These calculated values have been blurred a little, so none is exact

Li_i–Zn_Ga in beta-gallium oxide was studied in approximate DFT-HSE06, where its transition level above valence band (+1/0) equals 0.52 eV.
Within approximate DFT-HSE06, Si_i–Bi_Si in diamond cubic silicon is found to have a transition level above valence band (+3/+1) of 0.11 eV.
Within approximate DFT-HSE06, Ti_Hf–Mg_Hf in monoclinic hafnium oxide is found to have a transition level above valence band (0/-2) of 0.95 eV.
V_In–Ga_Zn in IGZO (space group P2/m) (chemically ordered alloy) was studied in approximate DFT-HSE06 (remark: Ga_Zn–v_In can rearrange into a lower defect), where its transition level above valence band (-1/-2) equals 1.15 eV.
Nb on Ti's site next to interstitial H in rutile TiO2 (space group P42/mnm) was studied in approximate DFT-HSE06 (remark: sensitive to the host's soft mode), where its transition level above valence band (+2/0) equals 3.8 eV.
Within approximate DFT-HSE06, V_N–C_N in 2H-aluminum nitride (remark: at or just beyond a band edge in HSE06) is found to have a transition level above valence band (-2/-3) of 6.13 eV.
F_i–F_i in alpha-gallium nitride was studied in approximate DFT-HSE06 (remark: the host may rearrange around F_i–F_i(+1)), where its transition level above valence band (+1/-1) equals 1.49 eV.
Within approximate DFT-HSE06, a C_B center in h-boron nitride is found to have a transition level above valence band (0/-1) of 5.43 eV.
Within approximate DFT-HSE06, Ti_Mg–B_Mg in rock-salt magnesium oxide (remark: B_Mg–Ti_Mg(-2) has rearranged away from the named sites; the host may rearrange around B_Mg–Ti_Mg(-2); some electrons of B_Mg–Ti_Mg(-2) may be the host's own; B_Mg–Ti_Mg(-3) can rearrange into a lower defect; B_Mg–Ti_Mg(-3) has rearranged away from the named sites; the host may rearrange around B_Mg–Ti_Mg(-3); some electrons of B_Mg–Ti_Mg(-3) may be the host's own; B_Mg–Ti_Mg can rearrange into a lower defect) is found to have a transition level above valence band (-2/-3) of 5.48 eV.
Mg_In–Al_In in bixbyite indium oxide (space group Ia-3) was studied in approximate DFT-HSE06 (remark: the host may rearrange around Al_In–Mg_In(+1); the host may rearrange around Al_In–Mg_In(+2)), where its transition level above valence band (+2/+1) equals 0.16 eV.
Zn_Ga–Mg_Ga in cubic gallium phosphide was studied in approximate DFT-HSE06, where its transition level above valence band (-1/-2) equals 0.54 eV.
P_Si–B_Si in beta-silicon nitride was studied in approximate DFT-HSE06, where its transition level above valence band (+1/0) equals 0.65 eV.